Predictions of a model fitted to DFT for real and hypothetical materials (not calculations)

Li3Tm(PO4)2 in C2/m / ML-r2SCAN (remark: 4f levels left out) / r2SCAN gap without SOC: 6.3 eV
LaAlTe2 in Pm / ML-r2SCAN / r2SCAN gap without SOC: 0.4 eV
orthorhombic tellurium(VI) oxide in Pbcm, #57 / ML-r2SCAN / r2SCAN gap without SOC: 1.8 eV
monoclinic K5SnTe7Mo2 in P21/c, #14 / ML-r2SCAN / r2SCAN gap without SOC: 0.6 eV
orthorhombic Cs3VSe4 in Pnma, #62 / ML-r2SCAN / r2SCAN gap without SOC: 1.7 eV
Sr2Li6Ce3ScSe12 in P2/m / ML-r2SCAN / r2SCAN gap without SOC: 0.4 eV
C7H6Te3Se in P21/c / ML-r2SCAN / r2SCAN gap without SOC: 1.4 eV
triclinic C5H8FS5O6 in P-1, #2 / ML-r2SCAN / r2SCAN gap without SOC: 2.2 eV
triclinic O16H26N2S2 in P-1, #2 / ML-r2SCAN / r2SCAN gap without SOC: 6.1 eV
monoclinic Na6H2I3Cl in C2/m, #12 / ML-r2SCAN / r2SCAN gap without SOC: 4.5 eV
cubic CdBe3Se4 in P-43m, #215 / ML-r2SCAN / r2SCAN gap without SOC: 3.1 eV
rhombohedral Cs2ZrTeO6 in R3, #146 / ML-r2SCAN / r2SCAN gap without SOC: 3.3 eV
orthorhombic Ca2HgH12S9 in Pna21, #33 / ML-r2SCAN / r2SCAN gap without SOC: 2.9 eV
monoclinic HfZrSe6 in Pm, #6 / ML-r2SCAN / r2SCAN gap without SOC: 0.6 eV
monoclinic Rb2(K6TeO6)(SO4) in P21/c, #14 / ML-r2SCAN / r2SCAN gap without SOC: 2.3 eV
triclinic P28H26N4NiS4 in P-1, #2 / ML-r2SCAN / r2SCAN gap without SOC: 1.3 eV
tetragonal NaMoF4 in I4/mcm, #140 / ML-r2SCAN / r2SCAN gap without SOC: 3.2 eV
C13H13F3O3Se in Cc / ML-r2SCAN / r2SCAN gap without SOC: 3.6 eV
trigonal TlCuInBr6 in P312, #149 / ML-r2SCAN / r2SCAN gap without SOC: 0.4 eV
Li2TlAs in Pm-3m / ML-r2SCAN / r2SCAN gap without SOC: 0.2 eV
monoclinic Ba4Na9Ca2Nb3O18 in P21, #4 / ML-r2SCAN / r2SCAN gap without SOC: 3.8 eV
rhombohedral MoSe3SI in R3m, #160 / ML-r2SCAN / r2SCAN gap without SOC: 1.2 eV
orthorhombic Sr7CaZr3I4F24 in Pmma, #51 / ML-r2SCAN / r2SCAN gap without SOC: 3.3 eV
triclinic Ca2Sb4As2S13 in P-1, #2 / ML-r2SCAN / r2SCAN gap without SOC: 1.7 eV